CoAs2O3I2 homobilayer by ML-r²SCAN+rVV10 (remark: this method failed a lab check) → work of separation 0.234 J/m²
ZrTeS4 homobilayer by ML-r²SCAN+rVV10 (remark: this method failed a lab check) → work of separation 0.254 J/m²
CdI2O6 homobilayer by ML-r²SCAN+rVV10 (remark: this method failed a lab check) → work of separation 0.789 J/m²
V2CuS4 homobilayer by ML-r²SCAN+rVV10 (remark: this method failed a lab check) → work of separation 0.423 J/m²
PtTeSe homobilayer by ML-r²SCAN+rVV10 (remark: this method failed a lab check) → work of separation 0.387 J/m²
PdPS homobilayer by ML-r²SCAN+rVV10 (remark: this method failed a lab check) → work of separation 0.440 J/m²
V2CS2 homobilayer by ML-r²SCAN+rVV10 (remark: this method failed a lab check) → work of separation 0.401 J/m²
ThTe2Br2 homobilayer by ML-r²SCAN+rVV10 (remark: this method failed a lab check) → work of separation 0.229 J/m²
LiAsH2O2 homobilayer by ML-r²SCAN+rVV10 (remark: this method failed a lab check) → work of separation 0.193 J/m²
bilayer Nb3IrS8 by ML-r²SCAN+rVV10 (remark: this method failed a lab check) → work of separation 0.354 J/m²
Sb2SeS2 homobilayer by ML-r²SCAN+rVV10 (remark: this method failed a lab check) → work of separation 0.287 J/m²
HgC3H3O3 homobilayer by ML-r²SCAN+rVV10 (remark: this method failed a lab check) → work of separation 0.353 J/m²
MgPTe3 homobilayer by ML-r²SCAN+rVV10 (remark: this method failed a lab check) → work of separation 0.247 J/m²
YCuP2Se6 homobilayer by ML-r²SCAN+rVV10 (remark: this method failed a lab check) → work of separation 0.257 J/m²
SnSb2Te4 homobilayer by ML-r²SCAN+rVV10 (remark: this method failed a lab check) → work of separation 0.326 J/m²
AgC2N2H2Te2Cl homobilayer by ML-r²SCAN+rVV10 (remark: this method failed a lab check) → work of separation 0.336 J/m²
HfTeSe homobilayer by ML-r²SCAN+rVV10 (remark: this method failed a lab check) → work of separation 0.287 J/m²
Mo6AgS6 homobilayer by ML-r²SCAN+rVV10 (remark: this method failed a lab check) → work of separation 0.379 J/m²
LaCl(OH)2 homobilayer (parent space group 62) by ML-r²SCAN+rVV10 (remark: this method failed a lab check) → work of separation 0.666 J/m²
bilayer ZrSeO by ML-r²SCAN+rVV10 (remark: this method failed a lab check) → work of separation 0.325 J/m²
bilayer NdBiTe3 by ML-r²SCAN+rVV10 (remark: this method failed a lab check) → work of separation 0.289 J/m²
MnOBr2 homobilayer by ML-r²SCAN+rVV10 (remark: this method failed a lab check) → work of separation 0.244 J/m²
SiSb2Te4 homobilayer by ML-r²SCAN+rVV10 (remark: this method failed a lab check) → work of separation 0.329 J/m²
GeI2 homobilayer by ML-r²SCAN+rVV10 (remark: this method failed a lab check) → work of separation 0.202 J/m²
Bi4Te3Se3 homobilayer by ML-r²SCAN+rVV10 (remark: this method failed a lab check) → work of separation 0.292 J/m²
ZrS homobilayer by ML-r²SCAN+rVV10 (remark: this method failed a lab check) → work of separation 0.480 J/m²
ZrTe3 homobilayer by ML-r²SCAN+rVV10 (remark: this method failed a lab check) → work of separation 0.376 J/m²
Re3Si4Cl homobilayer by ML-r²SCAN+rVV10 (remark: this method failed a lab check) → work of separation 0.403 J/m²
CrCdTeO6 homobilayer by ML-r²SCAN+rVV10 (remark: this method failed a lab check) → work of separation 0.510 J/m²
bilayer SiAs2 by ML-r²SCAN+rVV10 (remark: this method failed a lab check) → work of separation 0.291 J/m²
CrOI homobilayer by ML-r²SCAN+rVV10 (remark: this method failed a lab check) → work of separation 0.265 J/m²
TaMn2Te2 homobilayer by ML-r²SCAN+rVV10 (remark: this method failed a lab check) → work of separation 0.354 J/m²